| compound | symmetry | system | functional | work function φ [eV] |
|---|---|---|---|---|
| Pb$_{2}$IrO$_{6}$ | P4$_{2}$/mnm, #136 | (110) surface plane | ML-r2SCAN | 6.22 |
| TiTaW$_{2}$C$_{4}$ | Pbca, #61 | (111) surface plane | ML-r2SCAN | 4.09 |
| CoNi8 | I4/mmm | (301) surface | ML-r2SCAN | 4.98 |
| Ba$_{2}$Ni$_{2}$Rh | R$\bar{3}$m, #166 | (10$\bar{1}$4) surface plane | ML-r2SCAN+rVV10 | 2.58 |